Machine-learning estimates, not calculations

film of hexagonal LaCu2 (10-10) on cubic SrPd2 (110) by ML-r²SCAN+rVV10 => work of separation 2.8 J/m²